Surrogate-model predictions

We ran estimated r2SCAN+rVV10 on a hexagonal MoC(11-20)/tetragonal TiAl3(112) stack and found that its work of separation is 4.35 J/m².
When P4/mmm TiAl(101) on Fm-3m Au(110) is calculated with estimated r2SCAN+rVV10, the work of separation is 3.17 J/m².
We ran estimated r2SCAN+rVV10 on Ag(111) on LiCl(110) (remark: this method failed a lab check: a work of adhesion's change between two substrates) and found that its work of separation is 0.44 J/m².
When a hexagonal TiB2(10-12)/MoSi2-type OsAl2(001) stack is calculated with estimated r2SCAN+rVV10 (remark: this method failed a lab check: work of separation), the work of separation is 3.8 J/m².
We ran estimated r2SCAN+rVV10 on a cubic SiC2N4(110)/orthorhombic LiC(101) stack and found that its work of separation is 0.3 J/m².
We ran estimated r2SCAN+rVV10 on a trigonal Ta2C(01-11)/γ-Ni(111) stack and found that its work of separation is 4.29 J/m².
When a D03-ordered Fe3Al(100)/monoclinic MoO2(010) stack is calculated with estimated r2SCAN+rVV10, the work of separation is 2.98 J/m².
We ran estimated r2SCAN+rVV10 on a monoclinic HfZrO4(001) [ferroelectric hafnia (100)]/cubic LaN(100) stack and found that its work of separation is 1.76 J/m².
When a hexagonal Co(10-10)/rhombohedral KDyS2(10-11) stack is calculated with estimated r2SCAN+rVV10 (remark: this method failed a lab check: work of separation), the work of separation is 1.22 J/m².
When Fm-3m Cu(100) on Pnma BaCu2S2(100) is calculated with estimated r2SCAN+rVV10 (remark: this method failed a lab check: work of separation), the work of separation is 2.18 J/m².
We ran estimated r2SCAN+rVV10 on a tetragonal Mn3Ga(001)/cubic ZrB12(111) stack and found that its work of separation is 5.25 J/m².
We ran estimated r2SCAN+rVV10 on a hexagonal Ta2GaC(0001)/D019 Ti3Al(20-21) stack and found that its work of separation is 4.86 J/m².
We ran estimated r2SCAN+rVV10 on Fm-3m YB12(110) on C2/m Hf2Te(001) and found that its work of separation is 2.15 J/m².
We ran estimated r2SCAN+rVV10 on a B2 TmTl(100)/monoclinic NbTe2(10-1) stack and found that its work of separation is 1.99 J/m².
We ran estimated r2SCAN+rVV10 on a trigonal SrMg2As2(0001)/hexagonal Li3P(10-10) stack and found that its work of separation is 1.21 J/m².
When a cubic HfRu(110)/tetragonal GeO2(100) stack is calculated with estimated r2SCAN+rVV10 (remark: this method failed a lab check: work of separation), the work of separation is 2.53 J/m².
We ran estimated r2SCAN+rVV10 on Fdd2 Ba3P4(010) on I-42d CuGaS2(101) and found that its work of separation is 0.94 J/m².
We ran estimated r2SCAN+rVV10 on K(110) on SnO2(110) (remark: this method failed a lab check: a work of adhesion's change between two substrates) and found that its work of separation is 1.47 J/m².
We ran estimated r2SCAN+rVV10 on Pm-3m ErMg(100) on I-4 ZnAl2Se4(001) (remark: this method failed a lab check: work of separation) and found that its work of separation is 2.49 J/m².
When R-3c LaCuO3(01-12) on Cmce Bi2TeO6(010) is calculated with estimated r2SCAN+rVV10 (remark: this method failed a lab check: work of separation), the work of separation is 2.17 J/m².
When a monoclinic NbTe2(20-1)/hexagonal YSi2(10-11) stack is calculated with estimated r2SCAN+rVV10, the work of separation is 0.62 J/m².
When a B2 SmRh(111)/cubic CsPbBr3(100) stack is calculated with estimated r2SCAN+rVV10 (remark: this method failed a lab check: work of separation), the work of separation is 1.38 J/m².
We ran estimated r2SCAN+rVV10 on a trigonal Sc2C(01-11)/cubic BaSe(100) stack (remark: this method failed a lab check: work of separation) and found that its work of separation is 0.66 J/m².
We ran estimated r2SCAN+rVV10 on a face-centered cubic Pt(100)/cubic GeTe(110) stack (remark: this method failed a lab check: work of separation) and found that its work of separation is 2.71 J/m².